Surrogate-model predictions

{"compound": "Li(110)/WSi₂(101)", "method": "ML-r2SCAN+rVV10", "remark": "this method has passed no lab check, and failed one on pairs that react", "work of separation [J/m²]": 2.28}
{"compound": "D022 NbGa₃(001) on an α-W(111) substrate", "method": "ML-r2SCAN+rVV10", "work of separation [J/m²]": 4.35}
{"compound": "Be(0001)/Al-terminated Ti₃AlC₂(0001)", "method": "ML-r2SCAN+rVV10", "remark": "this method has passed no lab check, and failed one on pairs that react", "work of separation [J/m²]": 2.59}
{"compound": "Pm-3m NiAl(110) on Pm-3n Nb3Ge(110)", "method": "ML-r2SCAN+rVV10", "work of separation [J/m²]": 3.89}
{"compound": "C2/m Pt3Si(10-1) on Cmc21 Ge2ON2(100)", "method": "ML-r2SCAN+rVV10", "remark": "this method failed a lab check: work of separation", "work of separation [J/m²]": 2.47}
{"compound": "P4/mmm CoPt(001) on I41/amd YSi2(001)", "method": "ML-r2SCAN+rVV10", "work of separation [J/m²]": 4.06}
{"compound": "TiSi₂(010) [Cmcm] on an orthorhombic Si₂N₂O(110) substrate", "method": "ML-r2SCAN+rVV10", "remark": "this method failed a lab check: work of separation", "work of separation [J/m²]": 2.72}
{"compound": "rock-salt CdO(100) on an orthorhombic Bi₂O₂S(110) substrate", "method": "ML-r2SCAN+rVV10", "work of separation [J/m²]": 0.61}
{"compound": "orthorhombic CaCl₂(010) on a hexagonal AgCoO₂(101̄0) substrate", "method": "ML-r2SCAN+rVV10", "work of separation [J/m²]": 0.81}
{"compound": "Pm-3m ScPd3(100) on I-42d ZnSiAs2(100)", "method": "ML-r2SCAN+rVV10", "remark": "this method failed a lab check: work of separation", "work of separation [J/m²]": 2.15}
{"compound": "RuAl(110)/MgSiN₂(100)", "method": "ML-r2SCAN+rVV10", "remark": "this method failed its lab check", "work of separation [J/m²]": 2.22}
{"compound": "hexagonal MnSb(101̄0) on a tetragonal NdOBr(001) substrate", "method": "ML-r2SCAN+rVV10", "remark": "this method failed a lab check: work of separation", "work of separation [J/m²]": 0.17}
{"compound": "TiSi₂(010) [Fddd] on a cubic ScAl₃(111) substrate", "method": "ML-r2SCAN+rVV10", "work of separation [J/m²]": 2.64}
{"compound": "hexagonal Ti₃Se₄(101̄0) on an α-CdP₂(010) substrate", "method": "ML-r2SCAN+rVV10", "remark": "this method failed a lab check: work of separation", "work of separation [J/m²]": 1.13}
{"compound": "I-4 Ni3P(110) on P63/mmc Sm(0001)", "method": "ML-r2SCAN+rVV10", "work of separation [J/m²]": 3.16}
{"compound": "cubic RbF(100) on a cubic C(100) substrate", "method": "ML-r2SCAN+rVV10", "work of separation [J/m²]": 0.39}
{"compound": "monoclinic NbAs₂(001) on a cubic HfRu(110) substrate", "method": "ML-r2SCAN+rVV10", "work of separation [J/m²]": 3.59}
{"compound": "orthorhombic Hf₃AlN(010) on an orthorhombic InI(001) substrate", "method": "ML-r2SCAN+rVV10", "remark": "this method failed a lab check: work of separation", "work of separation [J/m²]": 1.83}
{"compound": "I41md TaAs(001) on Cmcm TiSi2(010)", "method": "ML-r2SCAN+rVV10", "work of separation [J/m²]": 4.25}
{"compound": "C2/m Ga4GeO8(001) on Pm-3m SrZrO3(100)", "method": "ML-r2SCAN+rVV10", "work of separation [J/m²]": 1.73}
{"compound": "tetragonal ZrO₂(100) on a scheelite-type ZrGeO₄(001) substrate", "method": "ML-r2SCAN+rVV10", "work of separation [J/m²]": 1.2}
{"compound": "Pt₃Sn(111)/WSi-terminated W₅Si₃(110)", "method": "ML-r2SCAN+rVV10", "remark": "this method has passed no lab check, and failed one on pairs that react", "work of separation [J/m²]": 3.97}
{"compound": "cubic LiZn(110) on a C40 NbGe₂(0001) substrate", "method": "ML-r2SCAN+rVV10", "work of separation [J/m²]": 2.31}
{"compound": "hexagonal Mo₂GaC(0001) on a trigonal BaMg₂P₂(0001) substrate", "method": "ML-r2SCAN+rVV10", "remark": "this method failed a lab check: work of separation", "work of separation [J/m²]": 2.22}